Surrogate-model predictions

{"compound": "monoclinic HfO2", "system": "As on the O site paired with La on the Hf site (AsO–LaHf)", "method": "estimated HSE06 hybrid DFT", "pair binding energy for EF at midgap (positive if bound) [eV]": -0.03}